Estimates, from a fitted model

# ML-estimated formation enthalpy [eV/at.]; ML-estimated shear modulus [GPa]
NiPb3: 0.01 17.1
HoGaO3: -3.1 89
Mo6SmS8: -1.0 49.3
Sr2Hg3S5: -1.1 19.6
Zn3O: -0.64 31.4
Cl5Hf: -1.9 6.9
Hg3W3SO12: -1.6 24.2
cubic Rb2SCl6 (Fm-3m): -1.2 8.2